Estimated by a model fitted to DFT

Task: estimate the ML-estimated hybrid DFT (HSE06) result for a pair made of barium replacing zirconium and tin replacing zirconium in monoclinic ZrO<sub>2</sub> (space group P2<sub>1</sub>/c).
Answer: binding energy (positive if they attract) (Ba_Zr(0) + Sn_Zr(0) → Ba_Zr–Sn_Zr(0)) 0.69 eV

Task: estimate the ML-hybrid DFT (HSE06) result for a pair made of the chlorine interstitial and the chromium interstitial in diamond cubic Si (space group Fd-3m) (remark: shallow levels aren't counted).
Answer: transition level above valence band (+1/0) 0.99 eV

Q: What does ML-predicted hybrid DFT (HSE06) give for a pair made of carbon replacing selenium and lithium replacing zinc in sphalerite ZnSe?
A: The binding energy (positive if they attract) (between neutral defects) is 0.47 eV.

Q: What does surrogate hybrid DFT (HSE06) give for a pair made of carbon replacing oxygen and nitrogen replacing oxygen in fluorite CeO<sub>2</sub> (remark: shallow levels aren't counted)?
A: The transition level above valence band (+8/+5) is 0.68 eV.